Predictions of a model fitted to DFT.

formula & space group & system & functional & remark & result \\
\hline
amorphous S72Sc28 oxide & - & - & an ML model of a learned potential & - & mass per unit volume 3.0 g/cc \\
tetragonal LiYBeWN$_4$ & I-4 & - & ML-r2SCAN & - & ΔH$_f$ -1.1 eV per atom \\
Fe3Sn & Pm-3m & (100) surface & ML-r2SCAN & - & WF 4.3 eV \\
hexagonal Cr$_{47}$C$_{48}$Sb & P-62m & - & ML-r2SCAN, quasi-harmonic to first order & - & average linear CTE at 300 K (r2SCAN) 5 ppm/°C \\
glassy Si$_{0.65}$Al$_{0.21}$Zr$_{0.14}$O$_{1.426}$N$_{0.313}$ & - & - & ML-r2SCAN & a learned potential made the glass & low-frequency dielectric constant 7.1 \\
SrZr0.5Ti0.5O3/BiInO3 on GdScO3(001) & - & - & an ML model of a dielectric-dependent hybrid + spin-orbit coupling & this method failed a lab check & barrier height for holes going from SrZr$_{0.5}$Ti$_{0.5}$O$_3$ to BiInO$_3$ -1.0 eV \\
monoclinic YSc$_2$H$_6$O$_6$F$_3$ & P2$_1$/m & - & ML-r2SCAN & - & effective mass of electrons 5 m0 \\
tetragonal ZnCdCu$_4$Si$_2$S$_8$ & I-42m & - & ML-r2SCANh & - & low-frequency dielectric constant 9 \\
glassy 67.5SiO$_2$-23.2Y$_2$O$_3$-9.3Al$_2$O$_3$ (mol%) & - & - & ML-r2SCAN & a learned potential made the glass & low-frequency dielectric constant 9 \\
monoclinic AgInSiSe$_4$ & C2 & vacancy on the indium sublattice (VIn), at the chemical potential limit most favorable to the defect & ML-r2SCAN with HSE06 band edges & further charges may be stable & formation energy ΔE$_f$ with the Fermi level at the center of the bandgap 1.7 eV \\
MnAs(10-10)/LiCoO2(0001) interface, coincidence cell 2 & - & - & ML-r2SCAN+rVV10 & this method failed a lab check & work of separation W$_{sep}$ 0.6 J m-2 \\
β-Al0.25In0.25Ga1.5O3/β-Al1.5In0.5O3 on β-Ga2O3(001) & - & - & an ML model of a dielectric-dependent hybrid + spin-orbit coupling & this method failed a lab check & barrier height for holes going from β-Al$_{0.25}$In$_{0.25}$Ga$_{1.5}$O$_3$ to β-Al$_{1.5}$In$_{0.5}$O$_3$ 0.3 eV \\